Machine-learning estimates, not calculations

[ML-r²SCAN+rVV10] Fm-3m Cu(110) on I4/mmm Ba2ZrS4(001) (remark: this method failed a lab check: work of separation): work per unit area to separate the interface into two free surfaces = 1.2 J m-2
[ML-r²SCAN+rVV10] Cu3Au-type PaIr₃(100)/cuprite Cu₂O(110) stack (remark: this method failed a lab check: work of separation): work per unit area to separate the interface into two free surfaces = 2.7 J m-2
[ML-r²SCAN+rVV10] tetragonal Ag₂BaGeS₄(110)/orthorhombic Li₂PdO₂(001) stack: work per unit area to separate the interface into two free surfaces = 0.5 J m-2
[ML-r²SCAN+rVV10] Cmcm SrSn(010) on I-42d ZnSiAs2(110) (remark: this method failed a lab check: work of separation): work per unit area to separate the interface into two free surfaces = 0.9 J m-2
[ML-r²SCAN+rVV10] antifluorite Rh₂P(110)/orthorhombic LaGaO₃(001) stack (remark: this method failed a lab check: work of separation): work per unit area to separate the interface into two free surfaces = 1.4 J m-2
[ML-r²SCAN+rVV10] hexagonal Zr₅Si₃(101̄0)/tetragonal BaTe₂(112) stack (remark: this method failed a lab check: work of separation): work per unit area to separate the interface into two free surfaces = 2.1 J m-2
[ML-r²SCAN+rVV10] cubic ZrRh₃(100)/orthorhombic PtGeSe(010) stack (remark: this method failed a lab check: work of separation): work per unit area to separate the interface into two free surfaces = 2.6 J m-2
[ML-r²SCAN+rVV10] Cmcm TiSi2(010) on Fm-3m Pd(100): work per unit area to separate the interface into two free surfaces = 4.5 J m-2
[ML-r²SCAN+rVV10] PuBr3-type DyCl₃(021)/rhombohedral YOF(0001) stack: work per unit area to separate the interface into two free surfaces = 0.3 J m-2
[ML-r²SCAN+rVV10] cubic YB₁₂(100)/trigonal CaSb₂O₆(101̄2) stack (remark: this method failed a lab check: work of separation): work per unit area to separate the interface into two free surfaces = 2.2 J m-2
[ML-r²SCAN+rVV10] anti-ThCr2Si2-type Gd₂BiO₂(101)/cubic Fe₄N(100) stack: work per unit area to separate the interface into two free surfaces = 2.4 J m-2
[ML-r²SCAN+rVV10] tetragonal SnF₄(001)/tetragonal HgI₂(001) stack: work per unit area to separate the interface into two free surfaces = 0.2 J m-2
[ML-r²SCAN+rVV10] Fm-3m Pt(100) on Pm-3m ThRh3(100): work per unit area to separate the interface into two free surfaces = 4.6 J m-2
[ML-r²SCAN+rVV10] cubic ZrN(100)/monoclinic ZnV₂O₆(201) stack (remark: this method failed a lab check: work of separation): work per unit area to separate the interface into two free surfaces = 2.3 J m-2
[ML-r²SCAN+rVV10] Sr(111) on AlN(11−20) (wurtzite structure) (remark: this method failed its lab check): reversible work per unit area to separate the interface into two free surfaces = 1.4 J m-2
[ML-r²SCAN+rVV10] trigonal Ag₂F(101̄0)/hexagonal YCuO₂(112̄0) stack (remark: this method failed a lab check: work of separation): work per unit area to separate the interface into two free surfaces = 1.6 J m-2
[ML-r²SCAN+rVV10] Pm-3m AuZn(100) on Pm-3m SrHg(110): work per unit area to separate the interface into two free surfaces = 2 J m-2
[ML-r²SCAN+rVV10] D0a TaNi₃(001)/tetragonal CuGaSe₂(110) stack (remark: this method failed a lab check: work of separation): work per unit area to separate the interface into two free surfaces = 2.1 J m-2
[ML-r²SCAN+rVV10] cubic BeSe(110)/c-BN(110) stack: work per unit area to separate the interface into two free surfaces = 1 J m-2
[ML-r²SCAN+rVV10] R-3m HgIn(01-12) on R-3c InBO3(10-14) (remark: this method failed a lab check: work of separation): work per unit area to separate the interface into two free surfaces = 0.8 J m-2
[ML-r²SCAN+rVV10] fcc Ag(110)/rhombohedral PdCoO₂(011̄5) stack: work per unit area to separate the interface into two free surfaces = 1.9 J m-2
[ML-r²SCAN+rVV10] orthorhombic W₂C(111)/hcp Os(0001) stack: work per unit area to separate the interface into two free surfaces = 5.1 J m-2
[ML-r²SCAN+rVV10] α-Ga(001)/fcc Pt(100) stack: work per unit area to separate the interface into two free surfaces = 4.4 J m-2
[ML-r²SCAN+rVV10] tetragonal ZrS(001)/fcc Ag(111) stack: work per unit area to separate the interface into two free surfaces = 0.9 J m-2
[ML-r²SCAN+rVV10] trigonal Ag₂F(101̄0)/fcc Cu(100) stack: work per unit area to separate the interface into two free surfaces = 2 J m-2
[ML-r²SCAN+rVV10] tetragonal Ga₂AsP(001) [zincblende (100)]/tetragonal PbClF(001) stack: work per unit area to separate the interface into two free surfaces = 0.5 J m-2
[ML-r²SCAN+rVV10] hexagonal Sr(0001)/orthorhombic K₂PtS₂(001) stack (remark: this method failed a lab check: work of separation): work per unit area to separate the interface into two free surfaces = 0.5 J m-2
[ML-r²SCAN+rVV10] Pm-3m LaCd(111) on Fm-3m Cu(111): work per unit area to separate the interface into two free surfaces = 2.3 J m-2
[ML-r²SCAN+rVV10] Cu(001) deposited on ThO₂(110) (remark: this method failed a lab check: a work of adhesion's change between two substrates): reversible work per unit area to separate the interface into two free surfaces = 1 J m-2
[ML-r²SCAN+rVV10] P4/mbm Nb3B2(110) on Fm-3m HoN(100) (remark: this method failed a lab check: work of separation): work per unit area to separate the interface into two free surfaces = 2.8 J m-2
[ML-r²SCAN+rVV10] β-KBiS₂(101̄4)/triclinic Nb₂Se₉(001) stack: work per unit area to separate the interface into two free surfaces = 0.3 J m-2
[ML-r²SCAN+rVV10] P212121 Ag2SiO3(010) on R-3m SrNiF6(11-20): work per unit area to separate the interface into two free surfaces = 0.7 J m-2